Estimated by a model fitted to DFT

Task: estimate the estimated r2SCAN+rVV10 result for Cmcm ZrSi(010) on P4/mmm MnGa(001).
Answer: work of separation per unit area 3.2 J/m²

Task: estimate the estimated r2SCAN+rVV10 result for Fm-3m Ni(111) on Pm-3m RuAl(110).
Answer: work of separation per unit area 4.27 J/m²

Q: What does estimated r2SCAN+rVV10 give for a film of monoclinic Ir4Si5(001) on fcc Cu(111)?
A: The work of separation per unit area is 3.12 J/m².

Q: What does estimated r2SCAN+rVV10 give for P42/nmc Nb4O5(100) on Pnma CaZrO3(001) (remark: this method failed a lab check: work of separation)?
A: The work of separation per unit area is 2.52 J/m².

Q: What does estimated r2SCAN+rVV10 give for a film of cubic Si(110) on monoclinic LaTaO4(100)?
A: The work of separation per unit area is 1.26 J/m².

Task: estimate the estimated r2SCAN+rVV10 result for Fm-3m Pd(111) on P63/mmc BaAgSb(10-10) (remark: this method failed a lab check: work of separation).
Answer: work of separation per unit area 1.9 J/m²

Task: estimate the estimated r2SCAN+rVV10 result for a film of orthorhombic CaTi2O4(021) on rhombohedral MgCN2(01-12) (remark: this method failed a lab check: work of separation).
Answer: work of separation per unit area 1.61 J/m²

Q: What does estimated r2SCAN+rVV10 give for a film of rhombohedral Pd20Te7(01-12) on NiAs-type RhTe(10-10)?
A: The work of separation per unit area is 1.47 J/m².

Q: What does estimated r2SCAN+rVV10 give for a film of tetragonal Ti5Te4(100) on cubic CoSi2(110)?
A: The work of separation per unit area is 1.24 J/m².

Q: What does estimated r2SCAN+rVV10 give for I-42d CuInS2(110) on I-42d ZnSnP2(110)?
A: The work of separation per unit area is 1.58 J/m².

Task: estimate the estimated r2SCAN+rVV10 result for a film of orthorhombic YCuS2(100) on trigonal Pr2O2S(01-11).
Answer: work of separation per unit area 0.69 J/m²

Task: estimate the estimated r2SCAN+rVV10 result for a film of hexagonal Sr(0001) on AlB2-type YSi2(10-11).
Answer: work of separation per unit area 1.48 J/m²

Q: What does estimated r2SCAN+rVV10 give for a film of hexagonal AuSn(10-10) on fcc Al(100)?
A: The work of separation per unit area is 1.35 J/m².

Q: What does estimated r2SCAN+rVV10 give for a film of C15 ZrW2(110) on cubic LaNi2(100)?
A: The work of separation per unit area is 3.99 J/m².

Task: estimate the estimated r2SCAN+rVV10 result for a film of tetragonal Ta3B2(110) on bcc Ta(110).
Answer: work of separation per unit area 5.98 J/m²

Q: What does estimated r2SCAN+rVV10 give for Al3Sc(111) in contact with Ta-terminated tungsten carbide-type TaN(10−11) (remark: this method has passed no lab check, and failed one on pairs that react)?
A: The interface separation energy is 3.31 J/m².

Task: estimate the estimated r2SCAN+rVV10 result for Im-3m Ra(110) on P42/mnm IrO2(100).
Answer: work of separation per unit area 3.45 J/m²

Q: What does estimated r2SCAN+rVV10 give for a film of hexagonal Hf2S(0001) on cubic K2PdCl6(111) (remark: this method failed a lab check: work of separation)?
A: The work of separation per unit area is 3.3 J/m².

Task: estimate the estimated r2SCAN+rVV10 result for Fm-3m SnTe(111) on Pnma YCuS2(001).
Answer: work of separation per unit area 0.38 J/m²

Q: What does estimated r2SCAN+rVV10 give for a film of cubic ScAl3(100) on fcc Al(110)?
A: The work of separation per unit area is 1.99 J/m².

Q: What does estimated r2SCAN+rVV10 give for a film of tetragonal Ta2B(001) on bcc Nb(111)?
A: The work of separation per unit area is 4.68 J/m².

Task: estimate the estimated r2SCAN+rVV10 result for a film of tetragonal MoO2(001) on cubic Lu2Ti2O7(100) (remark: this method failed a lab check: work of separation).
Answer: work of separation per unit area 1.88 J/m²

Q: What does estimated r2SCAN+rVV10 give for I4/mmm In(001) on C2/m CoGe(110)?
A: The work of separation per unit area is 2.39 J/m².

Q: What does estimated r2SCAN+rVV10 give for a film of hexagonal YCuO2(10-10) on cubic LiCl(100)?
A: The work of separation per unit area is 0.92 J/m².

Q: What does estimated r2SCAN+rVV10 give for Cmcm Fe3Al2Si4(010) on Fm-3m Co2FeAl(110)?
A: The work of separation per unit area is 3.43 J/m².

Task: estimate the estimated r2SCAN+rVV10 result for Pt3Sn(111) in contact with MgSiN2(100) (remark: this method failed its lab check).
Answer: interface separation energy 2.17 J/m²

Q: What does estimated r2SCAN+rVV10 give for P63/mmc ScTe(10-10) on Amm2 La4O4Se3(100) (remark: this method failed a lab check: work of separation)?
A: The work of separation per unit area is 0.92 J/m².

Task: estimate the estimated r2SCAN+rVV10 result for Sr(111) on B-ended YB2(0001) (aluminium diboride structure) (remark: this method has passed no lab check, and failed one on pairs that react).
Answer: interface separation energy 3.23 J/m²

Task: estimate the estimated r2SCAN+rVV10 result for a film of orthorhombic Cr3C2(101) on cubic ScAl3(100).
Answer: work of separation per unit area 3.66 J/m²

Task: estimate the estimated r2SCAN+rVV10 result for Pm-3m TmIn3(100) on I4/mcm V5Si3(100).
Answer: work of separation per unit area 3.35 J/m²

Task: estimate the estimated r2SCAN+rVV10 result for a film of PbFCl-type LaSF(001) on rhombohedral NaErS2(10-14).
Answer: work of separation per unit area 1.02 J/m²

Q: What does estimated r2SCAN+rVV10 give for a film of orthorhombic BaPd(111) on bcc V(110)?
A: The work of separation per unit area is 2.4 J/m².